Estimated by a model fitted to DFT

Q: What does estimated HSE06 give for Ni on Ti's site next to a vacancy of Ti in rutile TiO2 (remark: shallow levels aren't counted)?
A: The transition level above valence band (0/-1) is 1.03 eV.

Q: What does surrogate HSE06 give for one B atom in place of a host Sn atom adjacent to Ga on the Sn sublattice in rutile SnO2 (space group P42/mnm)?
A: The stabilization energy of the pair in B_Sn(0) + Ga_Sn(0) → B_Sn–Ga_Sn(0) is 1.02 eV.

Q: What does ML-predicted HSE06 give for a vacancy left by a missing O atom immediately neighbouring the Ga_La substitutional defect in rhombohedral LaAlO3?
A: The stabilization energy of the pair in Ga_La(0) + v_O(+2) → Ga_La–v_O(+2) is 0.65 eV.

Task: estimate the ML-predicted HSE06 result for Ti at a site normally held by B adjacent to Y substituting for B in c-BN.
Answer: binding energy for all-neutral constituents 0.48 eV

Task: estimate the estimated HSE06 result for one Zn atom in place of a host Cu atom adjacent to the Te_O substitutional defect in Cu2O (space group Pn-3m).
Answer: pair binding energy for a Fermi level at mid-gap 0.34 eV

Q: What does ML-estimated HSE06 give for substitutional Al on the Hf site and Sb occupying one Hf site on neighbouring sites in HfSiO4 (space group I41/amd)?
A: The binding energy (positive if they attract) (Al_Hf(0) + Sb_Hf(+1) → Al_Hf–Sb_Hf(+1)) is 0.07 eV.

Q: What does estimated HSE06 give for C on interstitial sites, q = 0 in CdTe (zinc-blende)?
A: The hopping barrier for long-range diffusion is 0.89 eV.

Q: What does ML-HSE06 give for an extra Mn atom between lattice sites in the first coordination shell of the O_i defect in HfO2 (space group Pca21) (remark: shallow levels aren't counted)?
A: The transition level above valence band (+2/+1) is 1.99 eV.

Task: estimate the ML-predicted r2SCAN result for vacancy-mediated manganese diffusion in ZrN (space group Fm-3m) (rock-salt, on N's site, paired with a vacancy of N).
Answer: rate-limiting migration barrier 3.81 eV

Q: What does ML-estimated HSE06 give for a nearest-neighbor pair of magnesium replacing a zirconium atom and an arsenic atom occupying a silicon site in zircon, ZrSiO4 (remark: shallow levels aren't counted)?
A: The transition level above valence band (-1/-3) is 5.19 eV.

Task: estimate the ML-estimated HSE06 result for Al on Ga's site next to N on O's site in β-Ga2O3 (space group C2/m).
Answer: binding energy (positive if they attract) (Al_Ga(0) + N_O(+4) + h⁺ → Al_Ga–N_O(+5)) -0.53 eV

Q: What does ML-estimated r2SCAN give for Ge on the Zr site paired with a Zr vacancy [-4] in ZrO2 (tetragonal)?
A: The long-range migration barrier is 2.87 eV.

Q: What does ML-estimated HSE06 give for S on O's site next to Si on Ge's site in alpha-quartz GeO2?
A: The binding energy when E_F lies at mid-gap is -0.41 eV.

Task: estimate the ML-estimated HSE06 result for the Al_In-Si_O pair in bixbyite In2O3 (remark: shallow levels aren't counted).
Answer: +2/0 charge-state transition energy above the VBM 2.41 eV

Q: What does ML-HSE06 give for the first-neighbour pair formed by O on the As sublattice and Re on the Al sublattice in zinc-blende AlAs (space group F-43m)?
A: The binding energy (attraction positive) for O_As(+1) + Re_Al(0) → O_As–Re_Al(+1) is 0.86 eV.

Task: estimate the ML-estimated HSE06 result for substitutional F on the As sublattice paired with Y at an In site in In0.5Ga0.5As, with In and Ga in alternate (001) planes (the real alloy is mostly random).
Answer: binding energy with the Fermi level at the conduction band's bottom 0.81 eV

Task: estimate the estimated HSE06 result for B replacing a Ga atom paired with Re at a Ga site in zinc-blende GaAs (remark: shallow levels aren't counted).
Answer: location of ε(+1/0) above the valence band edge 0.65 eV

Task: estimate the ML-estimated HSE06 result for a nearest-neighbor pair of an O vacancy and a Mo atom occupying a Zn site in zincite (ZnO).
Answer: binding energy when E_F lies at the conduction band's bottom 0.66 eV

Task: estimate the estimated HSE06 result for the 1NN complex of Cl substituting for C with S on the C sublattice in 4H-SiC (space group P63mc).
Answer: binding energy of the neutral pair 0.72 eV

Q: What does surrogate HSE06 give for interstitial K paired with the Br-on-O substitution at nearest-neighbour distance in α-quartz SiO2?
A: The binding energy (attraction positive) for Br_O(-1) + K_i(-1) → Br_O–K_i(-2) is 0.12 eV.

Task: estimate the surrogate HSE06 result for the Ga_Mg-K_Mg pair in rock-salt MgO (remark: shallow levels aren't counted).
Answer: (+2/+1) level measured from the valence band maximum 0.21 eV

Task: estimate the surrogate DFT (r2SCAN) result for vanadium migration by the interstitial mechanism in Y3Al5O12 (space group Ia-3d) (garnet, charge +5).
Answer: migration barrier 1.43 eV

Task: estimate the estimated HSE06 result for Mg at a site normally held by Ga directly beside Ag substituting for Ga in zinc-blende GaSb.
Answer: binding energy (attraction positive) for Ag_Ga(0) + Mg_Ga(-1) + h⁺ → Ag_Ga–Mg_Ga(0) 0.13 eV

Q: What does ML-predicted DFT-HSE06 give for migration of the vanadium interstitial in Y2O3 (space group Ia-3) (bixbyite, singly positive)?
A: The migration barrier is 1.72 eV.

Task: estimate the ML-HSE06 result for the C_Ga-Cr_i pair in hexagonal GaN (remark: shallow levels aren't counted).
Answer: +2/+1 level, VBM-referenced 1.81 eV

Q: What does ML-predicted HSE06 give for the Sc_Al-Sr_Al complex in theta-Al2O3?
A: The binding energy (positive if they attract) (Sc_Al(0) + Sr_Al(+1) → Sc_Al–Sr_Al(+1)) is 0.19 eV.

Task: estimate the ML-HSE06 result for the Bi_Ge substitutional defect paired with the Y_Ge substitutional defect at nearest-neighbour distance in germanium.
Answer: complex binding energy, Bi_Ge(+1) + Y_Ge(-1) → Bi_Ge–Y_Ge(0) 0.43 eV

Q: What does surrogate HSE06 give for a complex of a Fe atom occupying a Si site and interstitial O in diamond cubic Si (space group Fd-3m) (remark: shallow levels aren't counted)?
A: The transition level for +1/0 relative to the VBM is 0.28 eV.

Task: estimate the ML-HSE06 result for the C_i-O_i complex in hexagonal La2O3 (remark: shallow levels aren't counted).
Answer: ε(+4/+2) above the valence band maximum 1.37 eV

Task: estimate the estimated r2SCAN result for interstitially diffusing He in Ag (fcc).
Answer: long-range migration barrier 0.13 eV

Task: estimate the surrogate HSE06 result for a complex of K in place of one In atom and Sn in place of one In atom in zinc-blende InP (space group F-43m).
Answer: fixed-charge binding energy for K_In(0) + Sn_In(+1) → K_In–Sn_In(+1) 0.31 eV

Q: What does ML-estimated HSE06 give for substitutional Ca on the Zn site and Si substituting for S on neighbouring sites in cubic ZnS?
A: The stabilization energy of the pair in Ca_Zn(0) + Si_S(0) → Ca_Zn–Si_S(0) is 0.12 eV.